Compound	Theory	Electron injection barrier [eV]
α-silicon nitride-structured Si3N4 (0001)/Mo (110) interface	ML-r2SCAN+rVV10 with HSE06 band edges	3.74
In(101) on KBr(001) (rock salt structure)	ML-r2SCAN+rVV10 with HSE06 band edges	2.29
BaO (001)/Al3Sc (111) interface	ML-r2SCAN+rVV10 with HSE06 band edges	0.38
LaAlO3 (10−10)/Sb (0001) interface	ML-r2SCAN+rVV10 with HSE06 band edges	2.23